Sc4Ti5Te4S2 (C2/m) by ML-r²SCAN => density 5.3 g/cm³
Nb4AsTe3 (P63/mmc) by ML-r2SCAN+rVV10 => density 8.1 g/cm³
MnIrPb (P-62m) by ML-r²SCAN => density 13 g/cm³
Ni2TcAl (P42/mmc) by ML-r²SCAN => density 8.3 g/cm³
Fe3CuZn4 (P4/mmm) by ML-r2SCAN+rVV10 => density 8.2 g/cm³
MgMoO4 (C2/m) by ML-r2SCAN+U+rVV10 => density 3.8 g/cm³
CaZn2Ga2As4 (P42/m) by ML-HSE => density 5.0 g/cm³
Rb2Pa3O6 (C2/m) by ML-r2SCAN+rVV10 => density 7.4 g/cm³
La2MgPd3P4 (P-4m2) by ML-r²SCAN => density 6.6 g/cm³
Ba7Al7Sb6 (P-6m2) by ML-r2SCAN+rVV10 => density 4.8 g/cm³
LaInO2 (R-3m) by ML-r²SCAN => density 5.9 g/cm³
Cs2TlSbBr6 (Fm-3m) by ML-r2SCAN+rVV10 => density 4.5 g/cm³
LaScCuZn (F-43m) by ML-r²SCAN => density 6.0 g/cm³
CsLiZnSe2 (P4bm) by ML-r2SCAN+rVV10 => density 4.7 g/cm³
Ba3NZn2 (Pnma) by ML-r²SCAN => density 4.7 g/cm³
CaZn7O8 (P3m1) by ML-HSE => density 5.2 g/cm³